Compound; Space group; Case; Functional; Electron work function [eV]
orthorhombic Y₂ZnGe₃; Pnma; (101) surface plane; ML-DFT (r2SCAN); 3.44
orthorhombic Y₂PtSn₆; Pmmn; (011) surface plane; ML-DFT (r2SCAN); 4.18